Surrogate-model predictions

According to ML-estimated HSE06, a nearest-neighbor pair of sodium on the gallium site and beryllium in place of one gallium atom in zinc-blende GaAs has a defect-pair binding energy for Be_Ga(-1) + Na_Ga(-2) → Be_Ga–Na_Ga(-3) of -0.48 eV.

At the surrogate HSE06 level, substitutional Mg on the Ga sublattice next to Sc in place of one In atom in InGaZnO4 (P2/m) (an ordered alloy) shows a binding energy, neutral complex from neutral partners of 0.09 eV.

At the ML-HSE06 level, one Cu atom in an interstitial position as a nearest neighbour of one Mg atom in place of a host Sr atom in tetragonal SrTiO3 (I4/mcm) shows a binding energy (positive if they attract) (Fermi level at mid-gap) of 0.36 eV.

At the ML-estimated HSE06 level, one Ba atom in place of a host Si atom and Be substituting for Si side by side in alpha-quartz SiO2 (P3221) shows a binding energy with pair and constituents neutral of 3.86 eV.